Surrogate-model predictions

Task: estimate the surrogate r2SCAN+rVV10 result for Pbcm CaNb2O4(010) on P21 HfZrO4(10-2) [ferroelectric hafnia (210)].
Answer: ideal work of separation (W<sub>sep</sub>) 1.76 J m⁻²

Task: estimate the surrogate r2SCAN+rVV10 result for a NbIr(110) (P4/mmm)/titanium disilicide (111) (Fddd) junction.
Answer: ideal work of separation (W<sub>sep</sub>) 4.15 J m⁻²

Task: estimate the surrogate r2SCAN+rVV10 result for an YRh<sub>2</sub>(111) (Fd-3m)/NbIr<sub>3</sub>(100) (Pm-3m) junction.
Answer: ideal work of separation (W<sub>sep</sub>) 4.56 J m⁻²

Task: estimate the surrogate r2SCAN+rVV10 result for a tantalum diarsenide (10-1) (C2/m)/niobium(100) (Im-3m) junction.
Answer: ideal work of separation (W<sub>sep</sub>) 3.41 J m⁻²

Q: What does surrogate r2SCAN+rVV10 give for a NbRh<sub>3</sub>(110) (Pm-3m)/Zr<sub>5</sub>Ge<sub>3</sub>(10-10) (P6<sub>3</sub>/mcm) junction?
A: The ideal work of separation (W<sub>sep</sub>) is 4.93 J m⁻².

Task: estimate the surrogate r2SCAN+rVV10 result for an YPt<sub>3</sub>(110) (Pm-3m)/beryllium telluride (110) (F-43m) junction (remark: this method failed a lab check: work of separation).
Answer: ideal work of separation (W<sub>sep</sub>) 2.17 J m⁻²

Q: What does surrogate r2SCAN+rVV10 give for the osmium(0001)/dinickel boride (112) interface (remark: this method has passed no lab check, and failed one on pairs that react)?
A: The separation work is 4.82 J m⁻².

Task: estimate the surrogate r2SCAN+rVV10 result for a Hf<sub>5</sub>Ge<sub>3</sub>(10-10) (P6<sub>3</sub>/mcm)/strontium bismuth tantalate (100) (Cmc2<sub>1</sub>) junction (remark: this method failed a lab check: work of separation).
Answer: ideal work of separation (W<sub>sep</sub>) 4.07 J m⁻²

Task: estimate the surrogate r2SCAN+rVV10 result for a platinum diphosphide (110) (Pa-3)/silicon(100) (Fd-3m) junction.
Answer: ideal work of separation (W<sub>sep</sub>) 2.38 J m⁻²

Task: estimate the surrogate r2SCAN+rVV10 result for a tin(101) (I4<sub>1</sub>/amd)/ruthenium(10-11) (P6<sub>3</sub>/mmc) junction.
Answer: ideal work of separation (W<sub>sep</sub>) 3.56 J m⁻²

Task: estimate the surrogate r2SCAN+rVV10 result for a FeNi(001) (P4/mmm)/hafnium oxide (110) (Fm-3m) junction (remark: this method failed a lab check: work of separation).
Answer: ideal work of separation (W<sub>sep</sub>) 2.1 J m⁻²

Q: What does surrogate r2SCAN+rVV10 give for I4/mcm Nb5Si3(100) on I-42d SiO2(110) (remark: this method failed a lab check: work of separation)?
A: The ideal work of separation (W<sub>sep</sub>) is 2.22 J m⁻².

Task: estimate the surrogate r2SCAN+rVV10 result for a lithium fluoride (100) (Fm-3m)/lithium antimonide (100) (Fm-3m) junction.
Answer: ideal work of separation (W<sub>sep</sub>) 0.46 J m⁻²

Q: What does surrogate r2SCAN+rVV10 give for P-62m TaN(10-11) on I-42d AgGaSe2(101) (remark: this method failed a lab check: work of separation)?
A: The ideal work of separation (W<sub>sep</sub>) is 1.36 J m⁻².

Task: estimate the surrogate r2SCAN+rVV10 result for a Co<sub>2</sub>Al<sub>9</sub>(001) (P2<sub>1</sub>/c)/nickel monoaluminide (110) (Pm-3m) junction.
Answer: ideal work of separation (W<sub>sep</sub>) 3.03 J m⁻²

Task: estimate the surrogate r2SCAN+rVV10 result for a nickel monoaluminide (110) (Pm-3m)/sodium yttrium sulfide (10-14) (R-3m) junction (remark: this method failed a lab check: work of separation).
Answer: ideal work of separation (W<sub>sep</sub>) 0.76 J m⁻²

Q: What does surrogate r2SCAN+rVV10 give for a FeNi(100) (P4/mmm)/vanadium pentoxide (001) (P2<sub>1</sub>/m) junction (remark: this method failed a lab check: work of separation)?
A: The ideal work of separation (W<sub>sep</sub>) is 2.72 J m⁻².

Task: estimate the surrogate r2SCAN+rVV10 result for a lithium telluride (111) (Fm-3m)/sodium hydride (100) (Fm-3m) junction.
Answer: ideal work of separation (W<sub>sep</sub>) 0.34 J m⁻²

Task: estimate the surrogate r2SCAN+rVV10 result for Fm-3m AcH2(110) on P63/mmc K3Sb(10-10) (remark: this method failed a lab check: work of separation).
Answer: ideal work of separation (W<sub>sep</sub>) 0.49 J m⁻²

Task: estimate the surrogate r2SCAN+rVV10 result for a LaPd<sub>3</sub>(110) (Pm-3m)/SrAgP(10-10) (P6<sub>3</sub>/mmc) junction (remark: this method failed a lab check: work of separation).
Answer: ideal work of separation (W<sub>sep</sub>) 1.68 J m⁻²

Task: estimate the surrogate r2SCAN+rVV10 result for a scandium monosilicide (010) (Cmcm)/titanium dioxide (112) (I4<sub>1</sub>/amd) junction (remark: this method failed a lab check: work of separation).
Answer: ideal work of separation (W<sub>sep</sub>) 1.87 J m⁻²

Q: What does surrogate r2SCAN+rVV10 give for R-3 CaSnO3(10-14) on Cmcm InPO4(001)?
A: The ideal work of separation (W<sub>sep</sub>) is 1.7 J m⁻².

Q: What does surrogate r2SCAN+rVV10 give for a TaMoN(001) (P4/nmm)/titanium dioxide (100) (P4<sub>2</sub>/mnm) junction (remark: this method failed a lab check: work of separation)?
A: The ideal work of separation (W<sub>sep</sub>) is 1.86 J m⁻².

Q: What does surrogate r2SCAN+rVV10 give for a sodium nitrate (10-11) (R-3c)/Ba<sub>2</sub>BiSbO<sub>6</sub>(11-20) (R-3) junction?
A: The ideal work of separation (W<sub>sep</sub>) is 0.45 J m⁻².

Task: estimate the surrogate r2SCAN+rVV10 result for a molybdenum diboride (10-14) (R-3m)/TmMg(100) (Pm-3m) junction.
Answer: ideal work of separation (W<sub>sep</sub>) 3.34 J m⁻²

Q: What does surrogate r2SCAN+rVV10 give for a ditungsten carbide (101) (Pbcn)/CoPt(101) (P4/mmm) junction?
A: The ideal work of separation (W<sub>sep</sub>) is 4.01 J m⁻².

Q: What does surrogate r2SCAN+rVV10 give for Pnnm RuSb2(110) on F-43m ZrCoBi(110)?
A: The ideal work of separation (W<sub>sep</sub>) is 1.87 J m⁻².

Q: What does surrogate r2SCAN+rVV10 give for an yttrium platinum antimonide (110) (F-43m)/copper tantalum sulfide (110) (P-43m) junction?
A: The ideal work of separation (W<sub>sep</sub>) is 1.16 J m⁻².

Q: What does surrogate r2SCAN+rVV10 give for a pentavanadium trisilicide (101) (I4/mcm)/CoSn(0001) (P6/mmm) junction?
A: The ideal work of separation (W<sub>sep</sub>) is 4.54 J m⁻².

Task: estimate the surrogate r2SCAN+rVV10 result for P6/mmm La10Si8O3(10-10) on Imm2 Cu2SnTe3(121).
Answer: ideal work of separation (W<sub>sep</sub>) 1.8 J m⁻²

Q: What does surrogate r2SCAN+rVV10 give for a gallium(100) (Cmce)/Cu<sub>3</sub>Al(100) (Pmmn) junction?
A: The ideal work of separation (W<sub>sep</sub>) is 2.29 J m⁻².

Task: estimate the surrogate r2SCAN+rVV10 result for a NdGa<sub>2</sub>(0001) (P6/mmm)/potassium bismuth sulfide (11-20) (R-3m) junction (remark: this method failed a lab check: work of separation).
Answer: ideal work of separation (W<sub>sep</sub>) 1.88 J m⁻²